Estimates for ideal, clean interfaces

{"compound": "Co2FeAl(110)/ScSb(100) stack", "method": "ML-r2SCAN+rVV10", "work of separation [J/m²]": 2.15}
{"compound": "P63/mmc Nd(0001) on Pm-3m Cu3Au(111)", "method": "ML-r2SCAN+rVV10", "work of separation [J/m²]": 2.59}
{"compound": "Pnma PbCl2(100) on P4mm BaTiO3(100)", "method": "ML-r2SCAN+rVV10", "work of separation [J/m²]": 0.44}
{"compound": "Fm-3m Pt(110) on P-6m2 TaN(10-11)", "method": "ML-r2SCAN+rVV10", "work of separation [J/m²]": 5.32}
{"compound": "AlGaN2(100) [wurtzite (11-20)]/BaBr2(001) stack", "method": "ML-r2SCAN+rVV10", "work of separation [J/m²]": 0.5}
{"compound": "P6/mmm MgB2(10-10) on I4/mcm Mo5Si3(110)", "method": "ML-r2SCAN+rVV10", "work of separation [J/m²]": 4.48}
{"compound": "CrB4(100)/PtSi(100) stack", "method": "ML-r2SCAN+rVV10", "work of separation [J/m²]": 3.75}
{"compound": "TiRu(100)/6H SiC(10-10) stack", "method": "ML-r2SCAN+rVV10", "remark": "this method failed a lab check: work of separation", "work of separation [J/m²]": 5.2}
{"compound": "Fm-3m ThN(100) on Pm-3m TiRu(111)", "method": "ML-r2SCAN+rVV10", "work of separation [J/m²]": 3.28}
{"compound": "Sn(100)/HfSiO4(110) stack", "method": "ML-r2SCAN+rVV10", "remark": "this method failed a lab check: work of separation", "work of separation [J/m²]": 0.36}
{"compound": "Mo3Al2C(110)/SrZrN2(10-14) stack", "method": "ML-r2SCAN+rVV10", "remark": "this method failed a lab check: work of separation", "work of separation [J/m²]": 1.88}
{"compound": "I-42m NiSi3P4(100) on Pna21 CdP2(010)", "method": "ML-r2SCAN+rVV10", "work of separation [J/m²]": 1.26}